Estimated by a model fitted to DFT

[ML-estimated r2SCAN+rVV10] P63/mmc Zn(0001) on P4/mbm Ta3B2(100): work of separation W_sep = 3.1 J m⁻²
[ML-estimated r2SCAN+rVV10] titanium diselenide (0001) [P-3m1]/Mo3B2(201) [P4/mbm] junction: work of separation W_sep = 1.3 J m⁻²